These calculated values have been blurred a little, so none is exact

| crystal | space group | system | method | result |
|---|---|---|---|---|
| alpha-quartz GeO₂ | - | substitutional nitrogen on the oxygen site next to substitutional silicon on the germanium site | approximate DFT-HSE06 | binding energy (positive if they attract) (between neutral defects) -0.12 eV |
| beta-Ga2O3 | C2/m | Ge on Ga's site next to interstitial H | approximate DFT-HSE06 | binding energy (positive if they attract) (Ge_Ga(+1) + H_i(+1) → Ge_Ga–H_i(+2)) -0.19 eV |